# Estimates from a network trained on simulations for real and hypothetical materials (not calculations)

We ran ML-r2SCAN on FeMo6Ta5 in Immm and found that its incompressibility is 233 GPa.

When Sn5Zn5Sb6As4 in P-1 is calculated with ML-r2SCAN+rVV10, the shear elastic modulus is 28.5 GPa.

When a dilute solid solution of tellurium in niobium is calculated with ML-r2SCAN, the solution energy E_sol (elemental solute reference) is -0.65 eV.

We ran ML-r2SCAN on La solute in Ta at 500 K and found that its free energy of solute segregation to grain boundaries is -1.36 eV.

We ran ML-r2SCAN on AuSn23Ni8Sr8 in I222 and found that its formation energy per atom is -0.41 eV atom⁻¹.

When CsFr2Te3H3 in P-1 is calculated with ML-r2SCAN and r2SCAN+rVV10, the ion-clamped dielectric constant is 3.83.

When cubic CoAl (111) deposited on orthorhombic AlGaN2 (010) [wurtzite (10-10)] is calculated with ML-r2SCAN+rVV10 with HSE06 band edges (remark: this method failed a lab check), the n-SBH is 1.98 eV.

We ran ML-HSEsol on SnZnAsP in I212121 and found that its ion-clamped dielectric constant is 10.9.

We ran ML-r2SCAN+rVV10 on AgMg (110) bonded to LiTaO3 (10−10) (remark: this method failed a lab check) and found that its work of separation is 1.04 J/m2.

When Nb_As in RuAsSe in Pc is calculated with ML-r2SCAN+rVV10 with HSE06 band edges (remark: further charges may be stable), the (+/0) level relative to the valence band maximum is 0.49 eV.

We ran ML-r2SCAN+rVV10 on melt-quenched amorphous Ni–Si–H (50 at.% Ni, 34 at.% Si and 16 at.% H, 2.651 g/cc) (remark: a learned potential made the glass) and found that its formation energy is -0.07 eV atom⁻¹.

When Ba16Hf7WO32 in P2/m is calculated with ML-PBE0, the predicted electronic band gap is 2.04 eV.

We ran an ML model of a dielectric-dependent hybrid + spin-orbit coupling on a PbHfxGe1−xO3 (x = 0.5)/KNbO3 heterostructure (substrate: K0.5Ag0.5NbO3(001)) (remark: this method failed a lab check) and found that its valence band offset (PbHf0.5Ge0.5O3 relative to KNbO3) is 0.72 eV.

We ran ML-r2SCAN on the Rh3AgAs2Se6 (1-10) surface in P1 and found that its surface energy σ is 0.72 J/m2.

When Li on Be's site in Zn3BeTe4 in I-42m (in the growth that favours it most) is calculated with ML-r2SCAN+rVV10 with HSE06 band edges (remark: further charges may be stable), the formation energy with the Fermi level at midgap is -0.37 eV.

When La2ZnO4 in P42/ncm is calculated with ML-HSE06, the predicted electronic band gap is 2.99 eV.

When C4H4S4 in Pc is calculated with ML-r2SCAN+rVV10, the predicted electronic band gap is 2.64 eV.

When melt-quenched amorphous GeGaON (31.1 at.% Ge, 8.8 at.% Ga, 30.1 at.% O and 30.1 at.% N) is calculated with ML-r2SCAN with HSE06's shift (remark: a learned potential made the glass; this method failed a lab check), the predicted E_g (Tauc) is 3.21 eV.

When FeCrB2O6 in R-3 is calculated with ML-r2SCAN, the shear elastic modulus is 111 GPa.

We ran ML-r2SCAN on PtPd2CaB in P4mm and found that its electrical resistivity at 300 K is 9.1 micro-ohm cm.

When S on Cl's site in ErBi2O4Cl in P4/mmm is calculated with ML-r2SCAN with HSE06 band edges (remark: further charges may be stable; 4f levels left out), the acceptor ionization energy (0/−) is 1.05 eV.

We ran ML-r2SCAN on neutral V_W in KNaWO4·Ag2O in Pbca (W-rich regime) and found that its ΔE_f is 11.88 eV.

We ran ML-r2SCAN on Sr8Hf3ZrRu4O24 in P2 (remark: without LO-TO splitting) and found that its highest optical phonon frequency at Γ is 816 cm⁻¹.

When the (021) surface of Li4Mg4Pt2Au2In3Al in Cmm2 is calculated with ML-r2SCAN, the surface energy σ is 0.97 J/m2.

We ran ML-r2SCAN with hybrid band edges on a Nd2Zr2O7/GaN stack (remark: a learned potential made the glass; this method failed a lab check; 4f levels left out) and found that its conduction band discontinuity (barrier for electrons) is 1.54 eV.

When H_O in silica in P3221 is calculated with ML-PBE0 (remark: further charges may be stable), the acceptor ionization energy (0/−) is 6.01 eV.

We ran ML-r2SCAN on SnNp4P2S in R3 and found that its shear elastic modulus is 40.2 GPa.

When Ti2NiTe4 in C2/m is calculated with ML-r2SCAN, the predicted electronic band gap is 0.00 eV.

We ran ML-HSE06 on Nd4GeO8 in Pnma and found that its ion-clamped dielectric constant is 3.73.

When β-AlGaO3/β-Al0.25In0.25Ga1.5O3 on β-Al0.75Ga1.25O3(−201) is calculated with an ML model of a dielectric-dependent hybrid + spin-orbit coupling (remark: this method failed a lab check), the conduction band offset (β-Al0.25In0.25Ga1.5O3 relative to β-AlGaO3) is -0.81 eV.

When Ca_i in calcium selenide in Fm-3m is calculated with ML-r2SCAN+rVV10 with HSE06 band edges (remark: further charges may be stable), the (+/0) level relative to the valence band maximum is 2.93 eV.

When AgMg (110) bonded to rutile-structured TiO2 (101) is calculated with ML-r2SCAN+rVV10 (remark: this method failed a lab check), the work of separation is 1.37 J/m2.